Estimates, from a fitted model

# ML-estimated energy gap [electronvolts]; ML-estimated hardness [GPa]; ML-estimated polycrystalline Young's modulus [GPa]; ML-estimated Debye temperature [kelvin]; ML-estimated bulk modulus [GPa]
Eu3Se2NO11: 2.75, 4.2, 80, 309, 75
Li2NiSn3O8 (Fd-3m): 3.34, 7.2, 173, 499, 140
Li6Zr7Bi4O23: 3.49, 6.6, 145, 429, 110
Ce0.7Sm0.3O1.9: 3.14, 8, 207, 432, 180
K0.99Na0.01SbWO6: 3.35, 5.4, 127, 359, 90
RbNaSe: 2.70, 0.67, 28.3, 203, 21
KEuGe0.8Si0.2S4: 1.73, 2.0, 35.1, 213, 29
SmBrSe: 2.57, 1.6, 39.8, 176, 29
Cs2HgGe3Se8: 2.17, 1.4, 25.7, 145, 18
KSiPS5: 3.38, 1.8, 28.6, 250, 20
KV2Br3O13: 2.40, 2.4, 39.5, 270, 24
Sn1.69Zr0.31O4: 4.13, 12, 254, 549, 210
Al3CuSe5: 2.80, 3.1, 67, 277, 56
La0.98Gd0.02H2.9 (Fm-3m): 1.89, 4.9, 103, 379, 69
Mn0.69Zn0.31Te: 2.05, 1.3, 41.2, 182, 38
Sr3ScBi3O9: 3.00, 4.4, 91, 291, 67